Machine-learning estimates, not calculations

With surrogate HSE06, we obtain for one Y atom in place of a host Ga atom immediately neighbouring Fe at a site normally held by Ga in α-GaN a binding energy (positive if they attract) (Fe_Ga(0) + Y_Ga(0) + h⁺ → Fe_Ga–Y_Ga(+1)) of 0.13 eV.
Calculations on Pt on Si's site next to vanadium (V, which isn't a vacancy) on Si's site in 4H-SiC [P63mc] with ML-estimated hybrid DFT (HSE06) yield a binding energy ((Pt(Si)-vanadium(Si))× from Pt(Si)× + vanadium(Si)×, positive means attraction) of 0.57 eV.
With ML-predicted HSE06, we obtain for a S_O substitution next to a K interstitial in monoclinic HfO2 a charge-neutral pair binding energy of 0.38 eV.